Properties predicted by machine learning for known or invented materials (not calculations):

ML-r2SCAN+rVV10 with HSE06 band edges gives P21/c Ca3WO6(10-1) on Pna21 ZnSiN2(100) a valence band step from ZnSiN₂ to Ca₃WO₆ of -1.39 eV.
an ML model of a dielectric-dependent hybrid with spin–orbit coupling predicts that a Ca₀.₅Ba₀.₅HfO₃/YLuO₃ heterostructure (substrate: BiGaO₃(001)) (remark: this method failed a lab check) has a valence band step from YLuO₃ to Ba₀.₅Ca₀.₅HfO₃ of -0.94 eV.
ML-r2SCAN with HSE06 band edges predicts that the Nb₂AlC/diamond(110) interface (remark: this method failed a lab check) has a Φ_Bn of 4.44 eV.
ML-r2SCAN+rVV10 predicts that glassy Te₀.₄₇Zr₀.₂₇Ta₀.₁₆Si₀.₁O₂.₀₈ (remark: a learned potential made the glass) has a Young modulus of 65 GPa.
an ML model of the study of adsorption in HSE06+D4 (starting from r2SCAN+rVV10's structures) gives Ag1 Cu2 La1(101̄1) surface (space group R3̄m, #166) an energy of adsorption of CO from the D4-corrected HSE06 hybrid functional of -1.69 eV.
ML-r²SCAN predicts that Sr2S(CN2) (space group P-6) (at 300 K) has a lattice thermal conductivity without isotope scattering of 3.00 W/m-K.
ML-r2SCAN+rVV10 predicts that Ir(111)/VC(001) (remark: this method failed a lab check) has a work of separation of 3.33 J/m².
ML-r²SCAN predicts that the (001) surface of CsSO3F (space group P21/c) (from the bulk band edges) has an ionization potential (IP) of 7.27 eV.
ML-GW (G0W0@HSE06) predicts that C₁₄H₁₂Br₂CoO₆ (space group C2/c, #15) has a predicted band gap of 4.31 eV.
ML-r²SCAN gives amorphous SiO2/HfO2 with an oxide layer of 75% Pr and 25% Lu (remark: a learned potential made the glass; this method failed a lab check; the HfO2 is largely crystalline) a shift in threshold voltage of -0.523 V.
ML-r²SCAN predicts that Ge3 Ni12 Ti1 (space group C2/m, #12) has an intraband plasma frequency of 2.41 eV.
ML-r2SCAN+U predicts that Al4Sb3As3O22 (space group Cc) has a CBM effective mass of 0.48 m0.
ML-r2SCAN+rVV10 predicts that Cs1 K1 S1 Se2 Si1 (space group C2/m, #12) has an effective mass (holes) of 2.51 m0.
ML-r2SCAN+rVV10 with HSE06 band edges gives Zn(0001)/Hf-terminated SrHfO₃(101) a Φ_Bn of 2.52 eV.
ML-r²SCAN gives the ZrCr₂/Si(001) interface, with C segregated at the interface an interfacial energy γ of -0.08 J/m².
ML-r2SCAN with HSE06 band edges predicts that the VSi₂/O-terminated diamond(111) interface (remark: this method failed a lab check) has a Φ_Bn of 2.79 eV.
ML-r²SCAN predicts that Al1 B3 Co1 Cr3 Ta2(112) surface (space group I4/mmm, #139) has an energy of fluorine adsorption with the regularized-restored SCAN (r²SCAN) functional of -1.99 eV.
ML-r2SCAN+rVV10 with HSE06 band edges gives Pnma LaAsTe(100) on Fm-3m KI(110), fit 2 a valence band step from KI to LaAsTe of 2.81 eV.
ML-r2SCAN+rVV10 gives C15H12CdN4O4 (space group P-1) a formation energy from the elements of -0.22 eV per atom.
ML-r2SCAN+rVV10 with HSE06 band edges predicts that a half-Heusler LiAlGe(110)/TiO₂(101) [I4₁/amd] stack has a valence band step from TiO₂ to LiAlGe of 3.52 eV.
ML-r2SCAN+rVV10 with HSE06 band edges gives NiAl(110)/Si-terminated La₂SiO₅(010) a Φ_Bn of 2.05 eV.
ML-evGW0 gives Ca1 H2 O2 (space group R3c, #161) a predicted band gap of 8.34 eV.
ML-r2SCAN+rVV10 with HSE06 band edges predicts that F-43m GaN(100) on I-42d CuAlS2(101) has a valence band step from CuAlS₂ to GaN of -1.01 eV.
ML-HSE gives Al3 Cs3 S4 Te2 (space group C2/c, #15) a predicted band gap of 3.52 eV.